Estimated by a model fitted to DFT

{"formula": "cesium dichloroiodide (11-20) covered by Nb4O5(100)", "xc": "ML-estimated r²SCAN+rVV10", "remark": "this method failed a lab check: work of separation", "work of separation [J/m²]": 1.95}
{"formula": "film of chromium(110) on vanadium monoboride (101)", "xc": "ML-estimated r²SCAN+rVV10", "remark": "this method has passed no lab check, and failed one on pairs that react", "work of separation [J/m²]": 4.41}
{"formula": "Co2FeSi(100) covered by Cr5B3(001)", "xc": "ML-estimated r²SCAN+rVV10", "work of separation [J/m²]": 6.74}
{"formula": "potassium iodide (110) covered by diyttrium carbide (10-14)", "xc": "ML-estimated r²SCAN+rVV10", "remark": "this method failed a lab check: work of separation", "work of separation [J/m²]": 0.35}
{"formula": "SmSF(001) covered by rubidium selenide (110)", "xc": "ML-estimated r²SCAN+rVV10", "work of separation [J/m²]": 0.36}
{"formula": "zirconium molybdate (001) covered by strontium titanate (110)", "xc": "ML-estimated r²SCAN+rVV10", "work of separation [J/m²]": 1.28}
{"formula": "magnesium(10-10) covered by iridium monosilicide (010)", "xc": "ML-estimated r²SCAN+rVV10", "work of separation [J/m²]": 2.86}
{"formula": "Cr5B3(112) covered by titanium diboride (10-12)", "xc": "ML-estimated r²SCAN+rVV10", "work of separation [J/m²]": 5.05}
{"formula": "tantalum hemicarbide (0001) covered by Nb6C5(11-1)", "xc": "ML-estimated r²SCAN+rVV10", "work of separation [J/m²]": 4.25}
{"formula": "P-3m1 Ge2As2Te5(0001) on P63/mmc MoS2(0001)", "xc": "ML-estimated r²SCAN+rVV10", "work of separation [J/m²]": 0.3}
{"formula": "P42/mnm IrO2(110) on Fm-3m YSb(100)", "xc": "ML-estimated r²SCAN+rVV10", "work of separation [J/m²]": 2.48}
{"formula": "P63/mmc La(0001) on P21/m Ta2Se3(10-1)", "xc": "ML-estimated r²SCAN+rVV10", "work of separation [J/m²]": 1.72}
{"formula": "Cmcm ZrSi2(010) on Pnma BaI2(100)", "xc": "ML-estimated r²SCAN+rVV10", "remark": "this method failed a lab check: work of separation", "work of separation [J/m²]": 0.66}
{"formula": "film of tin(100) on Y-terminated yttrium diboride (0001)", "xc": "ML-estimated r²SCAN+rVV10", "remark": "this method has passed no lab check, and failed one on pairs that react", "work of separation [J/m²]": 2.32}
{"formula": "Fm-3m Rh(111) on Pm-3m PbTiO3(110)", "xc": "ML-estimated r²SCAN+rVV10", "remark": "this method failed a lab check: work of separation", "work of separation [J/m²]": 1.58}
{"formula": "R-3m RbSmO2(0001) on P42/nmc ZrO2(001)", "xc": "ML-estimated r²SCAN+rVV10", "work of separation [J/m²]": 0.33}